A fitted model's guesses for real and hypothetical materials (not simulated directly).

[ML-r²SCAN with spin–orbit coupling] C₂₂H₁₄P₈O₁₄ (P1̄): spin-splitting energy ΔE (CB) = 0 meV
[ML-r²SCAN with spin–orbit coupling] C24H26N4O14 (P-1): spin-splitting energy ΔE (CB) = 0 meV
[ML-r²SCAN with spin–orbit coupling] Sn₂WO₆ (Cmc2₁): spin-splitting energy ΔE (CB) = 7 meV
[ML-r²SCAN with spin–orbit coupling] AgSnCl₆ (C2/m): spin-splitting energy ΔE (CB) = 0 meV
[ML-r²SCAN with spin–orbit coupling] C16H14Cl3N3O (P-1): spin-splitting energy ΔE (CB) = 0 meV
[ML-r²SCAN with spin–orbit coupling] YAg₅S₄ (Immm): spin-splitting energy ΔE (CB) = 0 meV
[ML-r²SCAN with spin–orbit coupling] C₂K₇NaO₄Se₂ (Pna2₁): spin-splitting energy ΔE (CB) = 0 meV
[ML-r²SCAN with spin–orbit coupling] AlPSe₃S (P1): spin-splitting energy ΔE (CB) = 0 meV
[ML-r²SCAN with spin–orbit coupling] Ba₂Sn₅N₈ (Pmn2₁): spin-splitting energy ΔE (CB) = 0 meV
[ML-r²SCAN with spin–orbit coupling] C5H9NSe2 (P-1): spin-splitting energy ΔE (CB) = 0 meV
[ML-r²SCAN with spin–orbit coupling] Rb2Na3H5 (C2/m): spin-splitting energy ΔE (CB) = 0 meV
[ML-r²SCAN with spin–orbit coupling] BaMgS₂ (Pnma): spin-splitting energy ΔE (CB) = 0 meV
[ML-r²SCAN with spin–orbit coupling] CaPbI₄ (P2/m): spin-splitting energy ΔE (CB) = 0 meV
[ML-r²SCAN with spin–orbit coupling] K₂IF (P4/nmm): spin-splitting energy ΔE (CB) = 0 meV
[ML-r²SCAN with spin–orbit coupling] AgAt (F4̄3m): spin-splitting energy ΔE (CB) = 0 meV
[ML-r²SCAN with spin–orbit coupling] K15Na2BiAs21 (P-1): spin-splitting energy ΔE (CB) = 0 meV